Neural-network predictions for possibly hypothetical materials

Within ML-r2SCAN+rVV10, a-Al₃₀.₁Ta₇.₁O₆₂.₈ (remark: a learned potential made the glass) is found to have a mass density of 4.56 g/cm3.

La_Hg in monoclinic HgCu₂SiTe₃S [No. 8] (growth conditions most conducive to defect formation) was studied in ML-r2SCAN+rVV10 with HSE06 band edges (remark: further charges may be stable), where its ΔH_f (E_F = E_VBM + E_g/2) equals 1.92 eV.

Within ML-DFT-r2SCAN, orthorhombic BGaO₃ [No. 62] is found to have a mean linear CTE at room temperature of 7.0 ×10⁻⁶ K⁻¹.

the monoclinic Co₄Mn₂SiAs(110) surface [No. 11] was studied in ML-DFT-r2SCAN, where its WF equals 4.44 eV.

Within ML-DFT-r2SCAN, the tetragonal Zr₃Sb(101) surface [No. 86] is found to have a surface energy of 1.52 J m-2.

Within ML-r2SCAN+rVV10, the InS(101) [Pnnm]/Mg(0001) [P6₃/mmc] interface, fit 2 (remark: this method failed a lab check) is found to have a separation work of 0.89 J m-2.

PrCd(100) [Pm3̄m]/BaMg₂As₂(0001) [P3̄m1] was studied in ML-r2SCAN+rVV10 with HSE06 band edges (remark: this method failed a lab check; 4f levels left out), where its Φ_Bn equals 0.17 eV.

Within ML-HSE06 with spin-orbit coupling where it matters, over all directions, monoclinic InScMgS₄ [No. 4] is found to have an electron effective mass m* of 0.84 m₀.